A fitted model's guesses for real and hypothetical materials (not simulated directly)

YNaBr₄ [P2/m]
functional: ML-r2SCAN+rVV10 shifted to the HSE06 gap
theoretical maximum power conversion efficiency of a 0.5 μm thick solar cell from direct absorption: 0.0 %

Hg2PtF6 [P-1]
functional: ML-r2SCAN shifted to the HSE06 gap
theoretical maximum power conversion efficiency of a 0.5 μm thick solar cell from direct absorption: 6.0 %

C₄Rb₇Sb₃FMn₂O₁₂P₃ [P1̄]
functional: ML-r2SCAN+rVV10 shifted to the HSE06 gap
theoretical maximum power conversion efficiency of a 0.5 μm thick solar cell from direct absorption: 0.7 %

KAsClF₃ [P1̄]
functional: ML-r2SCAN shifted to the HSE06 gap
theoretical maximum power conversion efficiency of a 0.5 μm thick solar cell from direct absorption: 0.0 %

FeVP₂O₁₀H₂ [P1̄]
functional: ML-r2SCAN+U shifted to the HSE06 gap
theoretical maximum power conversion efficiency of a 0.5 μm thick solar cell from direct absorption: 5.5 %

Sr₄NaGe₄N₈F [C2/m]
functional: ML-r2SCAN shifted to the HSE06 gap
theoretical maximum power conversion efficiency of a 0.5 μm thick solar cell from direct absorption: 0.8 %

W₂Nd₂O₉ [P2₁/c]
functional: ML-r2SCAN shifted to the HSE06 gap
theoretical maximum power conversion efficiency of a 0.5 μm thick solar cell from direct absorption: 0.0 %

V₃CrMg₂O₈ [R3̄]
functional: ML-r2SCAN+U+rVV10 shifted to the HSE06 gap
theoretical maximum power conversion efficiency of a 0.5 μm thick solar cell from direct absorption: 5.0 %

Sr2GeTe2Se2 [P21/m]
functional: ML-r2SCAN+rVV10 shifted to the HSE06 gap
theoretical maximum power conversion efficiency of a 0.5 μm thick solar cell from direct absorption: 16.6 %

TlKSO₄ [P2₁/m]
functional: ML-r2SCAN shifted to the HSE06 gap
theoretical maximum power conversion efficiency of a 0.5 μm thick solar cell from direct absorption: 0.0 %

Sc₂GdBO₆ [C2/c]
functional: ML-r2SCAN shifted to the HSE06 gap
theoretical maximum power conversion efficiency of a 0.5 μm thick solar cell from direct absorption: 0.0 %

C11H18N2O2 [P-1]
functional: ML-r2SCAN shifted to the HSE06 gap
theoretical maximum power conversion efficiency of a 0.5 μm thick solar cell from direct absorption: 0.0 %

NaCsSiS₃ [P1̄]
functional: ML-r2SCAN+rVV10 shifted to the HSE06 gap
theoretical maximum power conversion efficiency of a 0.5 μm thick solar cell from direct absorption: 0.0 %

RaCN₂ [Pnma]
functional: ML-r2SCAN shifted to the HSE06 gap
theoretical maximum power conversion efficiency of a 0.5 μm thick solar cell from direct absorption: 0.1 %

PrBa₂SbO₆ [Fm3̄m]
functional: ML-r2SCAN shifted to the HSE06 gap
theoretical maximum power conversion efficiency of a 0.5 μm thick solar cell from direct absorption: 0.0 %

BaCuAlP2 [Cmme]
functional: ML-r2SCAN shifted to the HSE06 gap
theoretical maximum power conversion efficiency of a 0.5 μm thick solar cell from direct absorption: 19.6 %